Estimates, from a fitted model

For each compound: ML-estimated rigidity modulus [gigapascals]; ML-estimated enthalpy of formation ΔH_f [eV/atom]; ML-estimated thermal conductivity [W/m·K]
Cu<sub>2</sub>Ga<sub>0.11</sub>Ge<sub>0.89</sub>Se<sub>3</sub>: 21.9, -0.32, 1.57
TeH4: 3.95, 0.22, 3.68
Ni<sub>2</sub>O: 56, -0.62, 23.9
Ni<sub>4</sub>Eu<sub>8.3</sub>Sn<sub>3.7</sub>: 22.6, -0.57, 3.76
Ti<sub>3</sub>Si<sub>0.4</sub>Ge<sub>0.6</sub>C<sub>2</sub>: 133, -0.90, 32.0
V5In0.35Pd0.65: 63, -0.09, 13.5
Y<sub>10</sub>Al<sub>4</sub>Ag<sub>3</sub>Sn<sub>2</sub>: 36.7, -0.59, 4.98
Au<sub>0.05</sub>Pd<sub>0.95</sub>: 47.4, -0.01, 61
Mg<sub>2</sub>Si<sub>0.79</sub>Ge<sub>0.01</sub>Sn<sub>0.19</sub>Sb<sub>0.01</sub>: 44.3, -0.24, 3.79
Cs2Lu0.01Ge0.99Se3: 6.5, -1.08, 0.57
N<sub>2</sub>Pt<sub>2</sub>Se: 51, 0.16, 16.5
Ca<sub>0.1</sub>Sr<sub>0.9</sub>I<sub>2</sub>: 8.9, -1.93, 0.74
Ba<sub>3</sub>FeSb<sub>2</sub>O<sub>9</sub>: 49.3, -2.41, 2.16
B<sub>4</sub>Al: 132, -0.07, 114
CsYF<sub>4</sub>: 19.4, -3.98, 1.89
NbAu<sub>4</sub>: 38.6, -0.06, 35.9